{"formula": "PrPdSn intermetallic", "sg": "Pnma", "case": "(201) surface plane", "xc": "ML-r2SCAN meta-GGA", "surface energy σ [J m⁻²]": 1.1}
{"formula": "CaHf0.25Ti0.75O3/potassium niobate grown on BiInO3(001)", "xc": "an ML model of a dielectric-dependent hybrid + SOC", "remark": "this method failed a lab check", "barrier height for holes going from CaHf0.25Ti0.75O3 to KNbO3 [eV]": -0.2}
{"formula": "a-Si15.2Al11.8Y10O63", "xc": "ML-r2SCAN meta-GGA", "remark": "a learned potential made the glass", "ΔE_f [eV atom⁻¹]": -3.2}
{"formula": "CeCuOTe", "sg": "P21/m", "case": "V_O migration, ion charge: -2, path: the easiest", "xc": "ML-HSE06 on a learned potential's paths", "barrier height for migration [eV]": 1.0}